Estimates for ideal, clean interfaces

Formula	Theory	Remark	Work of separation [J/m²]
film of MgSb<sub>2</sub>O<sub>6</sub> (001) [P4<sub>2</sub>/mnm] on SnO<sub>2</sub> (110) [P4<sub>2</sub>/mnm]	estimated r2SCAN+rVV10	-	2
I4/m Zr5Te4(100) on Fm-3m NaCl(110)	estimated r2SCAN+rVV10	this method failed a lab check: work of separation	0.5
film of Ba<sub>2</sub>BiSbO<sub>6</sub> (11-20) [R-3] on MnO<sub>2</sub> (100) [P4<sub>2</sub>/mnm]	estimated r2SCAN+rVV10	-	1.5
film of NbPd<sub>3</sub> (001) [I4/mmm] on KMgH<sub>3</sub> (110) [Pm-3m]	estimated r2SCAN+rVV10	this method failed a lab check: work of separation	2
film of BP (110) [F-43m] on Na<sub>2</sub>S (110) [Fm-3m]	estimated r2SCAN+rVV10	-	0.7
Fm-3m ThGe(100) on F-43m TmNiSb(110)	estimated r2SCAN+rVV10	this method failed a lab check: work of separation	1.9
film of HfSi (210) [Pnma] on Ni<sub>5</sub>Ge<sub>3</sub> (110) [C2]	estimated r2SCAN+rVV10	-	2.8
film of CrB<sub>4</sub> (101) [Pnnm] on SrNbO<sub>3</sub> (010) [Pnma]	estimated r2SCAN+rVV10	-	2.2
film of Mo (111) [Im-3m] on ScPt<sub>3</sub> (100) [Pm-3m]	estimated r2SCAN+rVV10	-	4.5
Pt<sub>3</sub>Sn (111) on a HfGeO<sub>4</sub> (001) substrate	estimated r2SCAN+rVV10	this method failed a lab check: a work of adhesion's change between two substrates	0.8
film of PbTi<sub>3</sub>O<sub>7</sub> (100) [P2<sub>1</sub>/m] on CdF<sub>2</sub> (110) [Fm-3m]	estimated r2SCAN+rVV10	-	1.2
Fm-3m Co2FeAl(111) on P4/mmm TaRu(101)	estimated r2SCAN+rVV10	-	4.5
film of In (001) [I4/mmm] on SmSF (001) [P4/nmm]	estimated r2SCAN+rVV10	this method failed a lab check: work of separation	0.6
film of ZrW<sub>2</sub> (111) [Fd-3m] on SrMg<sub>2</sub>Bi<sub>2</sub> (0001) [P-3m1]	estimated r2SCAN+rVV10	this method failed a lab check: work of separation	2.7
I4/mmm In(110) on Cmcm ZrSi2(021)	estimated r2SCAN+rVV10	-	1.4
film of Sr<sub>2</sub>GeSe<sub>4</sub> (100) [Ama2] on Cu<sub>3</sub>NbS<sub>4</sub> (110) [P-43m]	estimated r2SCAN+rVV10	-	0.8